Estimated by a model fitted to DFT

With surrogate DFT (r2SCAN), we obtain for Zn migration by the vacancy mechanism in SiC (P63mc) (4H, on Si's site, paired with a vacancy of Si, charge -1) a migration barrier of 3.69 eV.

Calculations on interstitial vanadium diffusion in rutile tin dioxide (+5 charge state) with ML-hybrid DFT (HSE06) yield a migration barrier of 0.68 eV.

Calculations on the O-Br pair (O(i)–Br(O)) in c-indium oxide with ML-predicted hybrid DFT (HSE06) yield a binding energy of the complex ((Br(O)-O(i))^{••} from Br(O)^{•} + O(i)^{•}, positive if bound) of -0.19 eV.

With ML-hybrid DFT (HSE06), we obtain for the Ta-Fe pair (Ta(Ga)–Fe(Ga)) in β-gallium oxide (remark: shallow levels aren't counted) a (+/0) charge transition level above the VBM of 3.69 eV.

With estimated hybrid DFT (HSE06), we obtain for the Hf-Ba pair (Hf(Al)–Ba(Al)) in θ-alumina (C2/m, monoclinic) (remark: shallow levels aren't counted) a (2+/+) charge transition level above the VBM of 0.7 eV.

With surrogate hybrid DFT (HSE06), we obtain for the N-F pair (N(i)–F(O)) in MgO (magnesium oxide) (remark: shallow levels aren't counted) a (3+/2+) charge transition level above the VBM of 0.63 eV.

With surrogate hybrid DFT (HSE06), we obtain for the K-Cr pair (K(i)–Cr(i)) in m-zirconia a binding energy of the complex (E_F at the CBM, positive if bound) of 0.51 eV.

With ML-predicted hybrid DFT (HSE06), we obtain for vacancy-mediated N diffusion on the P sublattice in GaP (gallium phosphide) (+1 charge state) a migration barrier of 2.83 eV.

With ML-hybrid DFT (HSE06), we obtain for Au on C's site next to interstitial Na in C (Fd-3m) a binding energy of the complex ((Au(C)-Na(i))^{×} from Au(C)′ + Na(i)^{•}, positive if bound) of 2.78 eV.

With ML-estimated DFT (r2SCAN), we obtain for interstitial Pd (Pd(i)) diffusion in hexagonal lanthanum oxide (+4 charge state) a migration barrier of 1.79 eV.

With estimated hybrid DFT (HSE06), we obtain for the vacancy-Y pair (V(Hf)–Y(Zr)) in ordered Hf0.5Zr0.5O2 (Pc, monoclinic) (an ordered alloy) a binding energy of the complex ((Y(Zr)-V(Hf))′ from Y(Zr)′ + V(Hf)^{×}, positive if bound) of 0.48 eV.

Calculations on the Ga-Ge pair (Ga(i)–Ge(Ga)) in GaN (gallium nitride) with surrogate hybrid DFT (HSE06) (remark: shallow levels aren't counted) yield a (2+/0) charge transition level above the VBM of 2.9 eV.

With estimated hybrid DFT (HSE06), we obtain for Zn on Y's site next to a vacancy of Y in cubic Y2O3 (Ia-3) (remark: shallow levels aren't counted) a (3−/4−) charge transition level above the VBM of 2.31 eV.

Calculations on the P-Mg pair (P(O)–Mg(Hf)) in m-hafnium oxide with ML-estimated hybrid DFT (HSE06) (remark: shallow levels aren't counted) yield a (3+/+) charge transition level below the CBM of 3.1 eV.

With ML-predicted DFT (r2SCAN), we obtain for interstitial Mg (Mg(i)) diffusion in ordered zinc-blende Si0.5Ge0.5 (neutral) a migration barrier of 1.35 eV.

With ML-predicted hybrid DFT (HSE06), we obtain for interstitial W (W(i)) diffusion in GaAs (gallium arsenide) (+2 charge state) a migration barrier of 1.26 eV.

With surrogate hybrid DFT (HSE06), we obtain for interstitial Ti (Ti(i)) diffusion in ZnSe (zinc selenide) (+2 charge state) a migration barrier of 1.28 eV.

Calculations on vacancy-mediated Re diffusion on the Zn sublattice in ZnTe (zinc telluride) (-1 charge state) with ML-DFT (r2SCAN) yield a migration barrier of 1.6 eV.

With ML-hybrid DFT (HSE06), we obtain for the P-Hf pair (P(N)–Hf(B)) in h-boron nitride a binding energy of the complex ((Hf(B)-P(N))′ from Hf(B)′ + P(N)^{×}, positive if bound) of 1.81 eV.

Calculations on the Li-As pair (Li(Ga)–As(Ga)) in GaSb (gallium antimonide) with ML-estimated hybrid DFT (HSE06) yield a binding energy of the complex (E_F at the VBM, positive if bound) of 0.88 eV.

With estimated DFT (r2SCAN), we obtain for vacancy-mediated W diffusion on the Si sublattice in fluorite-type nickel disilicide a migration barrier of 1.87 eV.

With ML-predicted hybrid DFT (HSE06), we obtain for the Te-N pair (Te(O)–N(O)) in ZnO (zinc oxide) a binding energy of the complex ((N(O)-Te(O))^{••} from N(O)^{•} + Te(O)^{•}, positive if bound) of 1.35 eV.

Calculations on F on Si's site next to interstitial Li in diamond cubic Si (Fd-3m) with estimated hybrid DFT (HSE06) yield a binding energy of the complex (E_F at the CBM, positive if bound) of 1.46 eV.

Calculations on F on S's site next to interstitial Mn in zinc-blende ZnS (F-43m) with ML-hybrid DFT (HSE06) yield a binding energy of the complex ((F(S)-Mn(i))^{×} from F(S)′ + Mn(i)^{•}, positive if bound) of 1.72 eV.